ML estimates for materials that may not exist (not calculations):

According to ML-r2SCAN+rVV10, tin selenide (010) (Cmcm)/lithium iodide (100) (remark: this method failed a lab check) has an interfacial work of separation of 0.3 J/m^2.
According to ML-r2SCAN+rVV10, niobium phosphide (001)/chromium disilicide (10-10) (remark: this method failed a lab check) has an interfacial work of separation of 4.4 J/m^2.
According to ML-r2SCAN+rVV10, molybdenum diselenide (0001)/vanadium nitride (100) (remark: this method failed a lab check) has an interfacial work of separation of 0.6 J/m^2.
According to ML-r2SCAN+rVV10, InGaN2 (010) [wurtzite (10-10)]/lanthanum borate (100), coincidence cell 2 (remark: this method failed a lab check) has an interfacial work of separation of 1.5 J/m^2.
According to ML-r2SCAN+rVV10, TbHg (100)/palladium (111) (remark: this method failed a lab check) has an interfacial work of separation of 4.5 J/m^2.
At the ML-r2SCAN+rVV10 level, sodium bromide (110)/cubic cadmium sulfide (100) (remark: this method failed a lab check) shows an interfacial work of separation of 0.5 J/m^2.
At the ML-r2SCAN+rVV10 level, Im-3m Nb(100) on Pm-3m LaMg(110) (remark: this method failed a lab check) shows an interfacial work of separation of 2.4 J/m^2.
According to ML-r2SCAN+rVV10, chromium (110)/silver metasilicate (001) (remark: this method failed a lab check) has an interfacial work of separation of 2.9 J/m^2.